These calculated values have been blurred a little, so none is exact.

The approximate dielectric-dependent hybrid + spin-orbit coupling electron barrier from BaZrO3 into BaSnO3 for the interface of BaZrO3 with BaSnO3 grown on BaSnO3(001) (remark: this method failed a lab check: barrier for electrons) is -2.3 eV.
Approximate r²SCAN (VASP, unrelaxed, k points: 4) bulk-to-site segregation energy for B substituting for Ge in plane 4 (site 3, 3 Ge and 1 Si neighbors) at the a-Ti0.50(Si,Ge)0.50/Si0.5Ge0.5 interface, sample 3: about -0.30 eV.
Note on F on O's site next to Y on Hf's site in monoclinic HfO2 (P21/c): binding energy Eb (energy released on pairing) for (F_O-Y_Hf) (q = -1) formed from F_O (q = 0) + Y_Hf (q = -1) with approximate PBE0 is 0.06 eV.
Going by approximate HSE06, the metastable E_CBM - E(0/1-) for a Mg_Hf-Mg_Hf pair in o-HfO2 (Pca2_1, #29) (remark: the host may rearrange around Mg_Hf–Mg_Hf(0)) should be about 4.68 eV.
The approximate r²SCAN+rVV10 with HSE06 band edges functional places the electron barrier from Mo0.25W0.75Te2 into ZrSe2 for 1L-ZrSe2/1L-Mo0.25W0.75Te2 (remark: unreliable, as it has next to no gap) at -1.16 eV.
Property: lowest obtained energy ΔE_min at 5.45 Å defect spacing and charge 0, measured from the closest-pair configuration; system: a Ga_Si-P_Si pair in c-Si; approximate r2SCAN value: 0.77 eV.
With approximate r²SCAN+rVV10 with HSE06 band edges, the Schottky barrier height for holes for R-3m Bi(01-12) on Pnna SnWO4(110) (remark: this method failed a lab check: a barrier's change between two metals on one substrate) is about 2.3 eV.
Here the hole barrier from GaSe into Mo0.25W0.75Te2 for Mo0.25W0.75Te2 on GaSe (remark: this method failed a lab check: barrier for holes) is given by approximate r²SCAN+rVV10 with HSE06 band edges as -1.58 eV.
For the E_CBM - E(2+/0) for a Ge_Ga-Si_Ga pair in β-Ga2O3 (remark: at or just beyond a band edge in HSE06), the approximate PBE0 value is 0.21 eV.
With the approximate HSE06 functional, the binding energy Eb (energy released on pairing) for neutral pair from neutral constituents for P on Si's site next to P on Si's site in 4H-SiC (P63mc) works out to about 0.2 eV.
Property: electron barrier from β-Al1.25In0.5Ga0.25O3 into β-Al0.5Ga1.5O3; system: the interface of β-Al1.25In0.5Ga0.25O3 with β-(Al0.25Ga0.75)2O3 grown on β-Ga2O3(001); approximate dielectric-dependent hybrid + spin-orbit coupling value: 0.10 eV.
Applied to boron incorporated in the film on the germanium site surrounded by 5 titanium and 3 germanium atoms (site 5) in sample 3 of germanium contacted with amorphous Ti0.50Ge0.50, approximate HSE06 (VASP, unrelaxed, k points: 2) gives the shift in the Schottky barrier for electrons as 0.1 eV.
